Approximate values from a learned model for possibly hypothetical materials (not calculations)

With ML-r²SCAN+rVV10, we obtain for a RuO2(110)/TiW(111) [bcc (111)] stack a contact potential of 2.18 eV.

With ML-r²SCAN+rVV10, we obtain for R-3m PtCoO2(0001) on Pm-3m ZrRu(110) a contact potential of 1.08 eV.